Machine-learning estimates, not calculations

GaAs, V_As-mediated C_As diffusion, charge state +2 by surrogate r2SCAN meta-GGA -> migration barrier 2.32 eV
alpha-quartz GeO2 [P3121], Cd on Ge's site next to interstitial C by estimated HSE06 hybrid DFT (remark: shallow levels aren't counted) -> (0/1+) thermodynamic transition level above the valence band edge 1.65 eV
α-quartz SiO2 [P3221], C on O's site next to interstitial O by estimated HSE06 hybrid DFT -> pair binding energy for neutral defects (isolated defects minus complex) 4.55 eV
Si2N2O [Cmc21], Cl on N's site next to Fe on Si's site by ML-estimated HSE06 hybrid DFT (remark: shallow levels aren't counted) -> (2-/1-) thermodynamic transition level above the valence band edge 5.14 eV
4H-SiC, chromium substitutional on carbon neighboring a lithium interstitial defect by ML-estimated HSE06 hybrid DFT (remark: shallow levels aren't counted) -> (2+/3+) thermodynamic transition level above the valence band edge 0.55 eV
GaN, germanium substitutional on gallium neighboring an yttrium substitutional on gallium by estimated HSE06 hybrid DFT -> pair binding energy for Fermi level in the middle of the gap (isolated defects minus complex) 0.06 eV
monoclinic Ga2O3, sulfur substitutional on oxygen neighboring a carbon interstitial defect by estimated HSE06 hybrid DFT -> pair binding energy for neutral defects (isolated defects minus complex) 0.08 eV
rutile TiO2 [P42/mnm], Ba on Ti's site next to La on Ti's site by estimated HSE06 hybrid DFT (remark: shallow levels aren't counted) -> (0/1+) thermodynamic transition level above the valence band edge 0.4 eV